README: all listed values are machine-learned estimates of what the stated method would give and should not be cited as calculations or measurements. Some random noise has been added.

The ML-r2SCAN data give the segregation energy (best interface site versus semiconductor bulk, negative values favour pile-up) for interstitial W at the VSi2 (CrSi2 type)/Ge(110) interface (remark: an idealized interface) as -3.7 eV.
In the case of a complex of Na at a site normally held by Si and one Ta atom in an interstitial position at nearest-neighbour separation in SiGe, ordered as zinc blende (the real alloy is random), the defect-pair binding energy (all species neutral, positive for attraction) from ML-HSE06 is 2.58 eV.
Question: For Tl(0001) on B-ended W2B(001) (CuAl2 structure) with an amount of Cl equivalent to 1.00 ML trapped beneath the film (remark: this method has passed no lab check, and failed one on pairs that react), what is the relaxed film-substrate work of separation in ML-r2SCAN+rVV10? Answer: 0.3 J/m².
Density functional theory with ML-r2SCAN puts the interfacial segregation energy for the Y (hcp)/SiGe(001) heterointerface hosting In on the Si sublattice (remark: an idealized interface) at about -1.21 eV.
The pairing energy (isolated neutral defects minus neutral pair, positive if bound) obtained with ML-HSE06 for substitutional F on the Si site directly beside Re at a site normally held by Si in silicon is 2.33 eV.
The segregation energy per atom (most stable interface position minus a position inside the semiconductor) for Be occupying one Si site at an interface site in the CoSi/Si(111) stack (remark: an idealized interface), according to ML-r2SCAN, is -2.2 eV.
Turning to the 1NN complex of Se occupying one Ge site with an extra Hf atom between lattice sites in SiGe, ordered as zinc blende (the real alloy is random), the ML-HSE06 binding energy (drop in energy from two distant neutral defects to one neutral pair) amounts to about 1.2 eV.
Note that the ML-HSE06 neutral complex binding energy for Ge containing Mo substituting for Ge and Cr occupying one Ge site as nearest neighbours is about 1.9 eV.
The entry for Ca(001)/Hf-ended HfB2(0001) (aluminium diboride structure) with S at an areal density of 3.2 nm^-2 between film and substrate (remark: not checked against measurements) records the ML-r2SCAN relaxed film-substrate work of separation as about 1.90 J/m².
Entry for interstitial Zn directly beside Ti at an interstitial site in zinc-blende GaAs: ML-HSE06 pair binding strength (energy by which the neutral pair lies below its separate neutral constituents) = 0.86 eV.
Property: pair binding energy; system: Sn on the Cu sublattice with As on the Cu sublattice as its nearest neighbour in cuprite Cu2O (remark: all defects neutral); ML-HSE06 value: 1.4 eV.
With ML-r2SCAN, the segregation energy (minimum dopant energy over interface sites minus its energy within the semiconductor) for a single Zn interstitial at the interface that Si(001) forms with CoAl (remark: an idealized interface) is -1.9 eV.
The table lists the ML-r2SCAN relaxed work of separation (impurity left on the energetically preferred surface) for Au(111)/C49-type TiSi2(001) with H at 0.88 monolayer coverage between film and substrate (remark: not checked against measurements) as 0.97 J/m2.
For an extra Ti atom between lattice sites where Ni3Ge meets Si(111) (remark: an idealized interface), the interface segregation energy at the ML-r2SCAN level of theory is -1.6 eV.
